monoclinic C5H12N2S (space group C2/c, No. 15) by ML-r2SCAN+rVV10 -> mean electron mass 2.70 electron masses
BaPbGe2Se4 (space group P2/m) by ML-r2SCAN+rVV10 -> mean electron mass 0.209 electron masses
hexagonal SrLuGe4N7 (space group P63mc, No. 186) by ML-r2SCAN meta-GGA -> mean electron mass 0.252 electron masses
Rb2TiIBr5 (space group I4mm) by ML-r2SCAN+rVV10 -> mean electron mass 2.18 electron masses
C12H12O3TeW (space group Cm) by ML-r2SCAN+rVV10 -> mean electron mass 4.9 electron masses
monoclinic C6H15NO8 (space group P21, No. 4) by ML-r2SCAN+rVV10 -> mean electron mass 8.7 electron masses
La3InNi2Pd2O12 (space group R-3) by ML-HSE06 with spin-orbit coupling where it matters, over all directions -> mean electron mass 2.14 electron masses
Ba2CrO4 (space group P21/m) by ML-r2SCAN+U -> mean electron mass 4.3 electron masses
triclinic As26H24S6O4 (space group P-1, No. 2) by ML-r2SCAN+rVV10 -> mean electron mass 1.81 electron masses
triclinic Tl2CdMnBr6 (space group P-1, No. 2) by ML-r2SCAN+U+rVV10 -> mean electron mass 0.46 electron masses
tetragonal ordered BeAl0.5In0.5AgTe3 (space group P422, No. 89) by ML-HSE06 with spin-orbit coupling where it matters, over all directions -> mean electron mass 0.34 electron masses
triclinic ordered K2Sn0.5Si0.5Se3 (space group P1, No. 1) by ML-r2SCAN+rVV10 -> mean electron mass 1.22 electron masses
RbTiSeS2 (space group P-1) by ML-r2SCAN+rVV10 -> mean electron mass 1.81 electron masses
Mg18CoTe5Se9 (space group R-3m) by ML-r2SCAN+rVV10, without spin-orbit coupling, over all directions -> mean electron mass 1.50 electron masses
monoclinic H9C3S3N2O (space group C2/c, No. 15) by ML-r2SCAN+rVV10 -> mean electron mass 3.2 electron masses
hexagonal AgCd3Re3F20 (space group P63/m, No. 176) by ML-r2SCAN meta-GGA -> mean electron mass 18.6 electron masses